Machine-learning estimates, not calculations

Formula	Functional	Remark	Work of separation [J m-2]
hexagonal CdS(0001)A/rhombohedral ZnGeO₃(0001)	ML-r²SCAN+rVV10	-	0.63
orthorhombic ZrSi(010)/D022 NbGa₃(101)	ML-r²SCAN+rVV10	-	2.82
Pnma NiGe(011) on I4/mcm BaTe2(112)	ML-r²SCAN+rVV10	this method failed a lab check: work of separation	0.98
Pm-3m Ti3AlC(100) on F-43m ScNiSb(110)	ML-r²SCAN+rVV10	this method failed a lab check: work of separation	2.41
β-Mo₂N(001)/cubic CsCl(110)	ML-r²SCAN+rVV10	this method failed a lab check: work of separation	0.55
tetragonal TiAl₃(101)/tetragonal Mo₅Ge₃(110)	ML-r²SCAN+rVV10	-	3.86
hexagonal MoC(101̄0)/tetragonal PaAs₂(001)	ML-r²SCAN+rVV10	-	2.7
trigonal SrGeTeO₆(112̄0)/hexagonal Na₃Sb(0001)	ML-r²SCAN+rVV10	-	1.63
orthorhombic TlI(001)/orthorhombic BaCl₂(100)	ML-r²SCAN+rVV10	-	0.44
Fd-3m ZrMo2(110) on Ia-3 Y2O3(110)	ML-r²SCAN+rVV10	this method failed a lab check: work of separation	2.2
tetragonal Ca₂ZnN₂(001)/trigonal SrMg₂As₂(101̄1)	ML-r²SCAN+rVV10	-	0.78
YAlO₃(010) with a Ni(111) overlayer	ML-r²SCAN+rVV10	this method failed a lab check: a work of adhesion's change between two substrates	2.12
tetragonal BaCu₂O₂(100)/cubic BaF₂(111)	ML-r²SCAN+rVV10	-	0.57
tetragonal CuAu(110)/tetragonal HgCdTe₂(100) [zincblende (110)]	ML-r²SCAN+rVV10	this method failed a lab check: work of separation	1.05
F-43m ZnSe(111)B on P63/m AcCl3(10-10)	ML-r²SCAN+rVV10	-	0.24
trigonal Ti₃O(0001)/hexagonal CuS(0001)	ML-r²SCAN+rVV10	-	5.09
cubic FeNi₃(111)/TiSi₂(010) (Fddd)	ML-r²SCAN+rVV10	-	3.81
Y₂SiO₅(001) with a Pd(001) overlayer	ML-r²SCAN+rVV10	this method failed a lab check: a work of adhesion's change between two substrates	1.12
hexagonal Li₃P(0001)/zircon-type CaCrO₄(100)	ML-r²SCAN+rVV10	-	0.76
orthorhombic HfSi(110)/tetragonal Zr₃Si(110)	ML-r²SCAN+rVV10	-	3.56
MAX-phase Zr₂InN(0001)/orthorhombic FeAl₆(111)	ML-r²SCAN+rVV10	-	3.62
Cmcm NbB(111) on Pnma Co2Si(101)	ML-r²SCAN+rVV10	-	5.38
cubic Bi₂Sn₂O₇(110)/cubic BaF₂(110)	ML-r²SCAN+rVV10	-	0.56
hexagonal YCu₅(112̄1)/hexagonal WC(101̄0)	ML-r²SCAN+rVV10	-	3.89